ML-r2SCAN meta-GGA predicts that Nb30Cu2Pd25Pt3 [Immm] has a ρ·λ of 12 ×10⁻¹⁶ Ω m².
ML-r2SCAN meta-GGA predicts that YZr11 [P6/mmm] has a ρ·λ of 20 ×10⁻¹⁶ Ω m².
ML-r2SCAN meta-GGA gives NbPtCoRh [Pmmm] a ρ·λ of 22 ×10⁻¹⁶ Ω m².
ML-r2SCAN meta-GGA gives Ag2AuMg4 [C2/m] a ρ·λ of 13 ×10⁻¹⁶ Ω m².
ML-r2SCAN meta-GGA predicts that Y8O3NTe4 [R-3m] has a ρ·λ of 38 ×10⁻¹⁶ Ω m².
ML-r2SCAN meta-GGA predicts that AcMnOTe2 [P2/c] has a ρ·λ of 57 ×10⁻¹⁶ Ω m².
ML-r2SCAN meta-GGA gives NiPdSe3 [Cmc21] a ρ·λ of 27 ×10⁻¹⁶ Ω m².
ML-r2SCAN meta-GGA gives Nb3AsTe3 [P6_3/m] a ρ·λ of 51 ×10⁻¹⁶ Ω m².
ML-r2SCAN meta-GGA predicts that Hf4Bi2AsP [P-3m1] has a ρ·λ of 43 ×10⁻¹⁶ Ω m².
ML-r2SCAN meta-GGA predicts that AgIn8Bi2 [C2/m] has a ρ·λ of 16 ×10⁻¹⁶ Ω m².
ML-r2SCAN meta-GGA predicts that Sb4Ir5Rh9 [P4/nmm] has a ρ·λ of 14 ×10⁻¹⁶ Ω m².
ML-r2SCAN meta-GGA predicts that FeCoPdV [F-43m] has a ρ·λ of 11 ×10⁻¹⁶ Ω m².